Calculated results with some random noise added

When Ti on Hf's site next to Y on Hf's site in monoclinic HfO2 in P21/c is calculated with approximate HSE06, the 0/-1 ionization level above the VBM is 1.06 eV.